Ta3Bi on amorphous Al2O3 was studied in ML-r2SCAN meta-GGA (remark: a learned potential made the glass), where its unrelaxed work of separation equals 0.48 J/m².
a-Sn22.8Ga4.9W4.9O67.5 was studied in ML-r2SCAN+rVV10 (remark: a learned potential made the glass), where its Young's modulus equals 111 GPa.
Within ML-r2SCAN meta-GGA, CoRh4 (R-3m) is found to have a bulk modulus of 261 GPa.
Y5Mg2Pb13 (P2/m) was studied in ML-r2SCAN meta-GGA, where its shear modulus equals 17.1 GPa.
Within ML-r2SCAN with HSE06 band edges, PdGa on ZnO (000-1) (remark: this method failed a lab check) is found to have an electron barrier of 0.16 eV.
Within ML-r2SCAN meta-GGA, La3Y2Cd5N5O5 (P21212) is found to have an electron effective mass of 0.34 electron masses.
Ba4TlHg6Pt2 (Fmm2) was studied in ML-HSE06 hybrid DFT, where its estimated band gap equals 0.00 eV.
Al0.1875Ga0.8125As/Si on GaAs0.4375P0.5625(001) was studied in ML-HSE06 + spin-orbit coupling (remark: this method failed a lab check), where its electron barrier from the first layer into the second equals -0.72 eV.